Output of a DFT surrogate (not calculations).

Calculations on a (100) slab of O20 Sb12 Sn1 [I23, No. 197] with ML-r2SCAN yield a surface energy σ of 0.36 J/m². Calculations on Sr16Ge15VO48 [Fm-3m] with ML-r2SCAN yield an effective mass of holes of 7.4 m_e. Calculations on the Sb (0001)/WSSe monolayer (Se side down) junction with ML-r2SCAN+rVV10 with HSE06 band edges (remark: this method failed a lab check) yield a Schottky barrier to the conduction band of 0.78 eV. Calculations on melt-quenched amorphous Al0.86Ca0.14O0.79N0.43 with ML-r2SCAN+rVV10 (remark: a learned potential made the glass) yield an E_form of -2.54 eV per atom. Calculations on Sc8MnAl24Ga8Pt7 [P4/m] with ML-r2SCAN yield a bulk modulus of 116 GPa. Calculations on Al1 Ba3 Hf8 Ti3 Zn11 [P3m1, No. 156] with ML-r2SCAN yield a bulk modulus of 70 GPa. Calculations on the (0001) surface of LiYS2 [R-3m] with ML-r2SCAN yield an ionisation energy of 5.02 eV. With ML-r2SCAN+rVV10 with HSE06 band edges, we obtain for Au (001)/CaF2 (111) a Schottky barrier to the conduction band of 4.62 eV.